Estimates, from a fitted model

For each compound: ML-estimated point of fusion [K]; ML-estimated thermal conductivity k [W m⁻¹ K⁻¹]; ML-estimated polycrystalline bulk modulus [gigapascals]; ML-estimated volume per atom [Å³/atom]
KAu (potassium auride) [Pm-3m] = 894 8.0 20.8 30.2
MnK3Te5 = 765 0.89 14.7 36.9
AsRu2 = 1643 5.9 219 14.13
Zn12Tb = 1059 40.5 86 15.75
Co3AlLu2Si2B3 = 1756 15.1 169 12.43
Gd2Ge2Li5O13Re = 1330 2.23 95 11.29
IF (iodine(I) fluoride) = 352 1.21 11.7 25.2
Rb3N = 573 1.26 10.1 44.1
Zr2Cs = 1070 8.0 19.9 38.1
Zn2GeSe4 = 1233 2.66 44.7 23.8
F6OsRb2 [P-3m1] = 845 1.36 25.0 16.52
KLiBr2 = 833 1.50 18.1 28.9
Co0.1Ni2.9GaGe2 = 1096 17.3 145 12.94
LaRb3F6 = 1217 1.19 29.8 21.9
Ta2Cr = 2444 28.2 222 16.17
Cs3BeBrF10 = 628 0.64 14.0 19.37